| formula | symmetry | case | functional | result |
|---|---|---|---|---|
| K12AlBi5 | P6322, no. 182 | - | ML-r2SCAN+rVV10 | κ_L (avg., isotopically pure, 300 K, r2SCAN-BTE) 0.48 W m-1 K-1 |
| MgIn4SiN6 | I212121, no. 24 | - | ML-r2SCAN meta-GGA | κ_L (avg., isotopically pure, 300 K, r2SCAN-BTE) 32.1 W m-1 K-1 |
| NaPrCd2S4 | P-1, no. 2 | at 300 K | ML-r2SCAN meta-GGA | lattice thermal conductivity κ_l in the absence of isotopic disorder 1.24 W m-1 K-1 |
| La3AgO5 | C2/m, no. 12 | - | ML-r2SCAN meta-GGA | κ_L (avg., isotopically pure, 300 K, r2SCAN-BTE) 2.70 W m-1 K-1 |
| Na2Ba2ThS5 | C2/m | - | ML-r2SCAN+rVV10 | κ_L (avg., isotopically pure, 300 K, r2SCAN-BTE) 2.07 W m-1 K-1 |
| Li3Mg3MnAl3O10 | P-1 | at 300 K | ML-r2SCAN+U | lattice thermal conductivity κ_l in the absence of isotopic disorder 12.3 W m-1 K-1 |
| LaY3Te6 | P21/m, no. 11 | - | ML-r2SCAN+rVV10 | κ_L (avg., isotopically pure, 300 K, r2SCAN-BTE) 1.89 W m-1 K-1 |
| NaGaTeS | Pna21, no. 33 | temperature: 300 | ML-r2SCAN+rVV10 | κ_L (avg., isotopically pure, 300 K, r2SCAN-BTE) 1.27 W m-1 K-1 |
| SrAgBiSe3 | P21/m | at 300 K | ML-r2SCAN+rVV10 | lattice thermal conductivity κ_l in the absence of isotopic disorder 0.86 W m-1 K-1 |
| K2Mn2CuSe3S | P-1, no. 2 | at 300 K | ML-r2SCAN+rVV10 | lattice thermal conductivity κ_l in the absence of isotopic disorder 0.93 W m-1 K-1 |
| LaSc3N4 | P-3m1, no. 164 | at 300 K | ML-r2SCAN meta-GGA | lattice thermal conductivity κ_l in the absence of isotopic disorder 7.3 W m-1 K-1 |
| CsGaP | P42/mcm, no. 132 | at 300 K | ML-r2SCAN meta-GGA | lattice thermal conductivity κ_l in the absence of isotopic disorder 1.25 W m-1 K-1 |